Ba12Ni11O33 (R32)
functional: ML-r2SCAN+U
bulk modulus: 103 GPa

BiCu2SbSe2S2 (Pmn21)
functional: ML-r2SCAN
hole mass: 1.1 m_e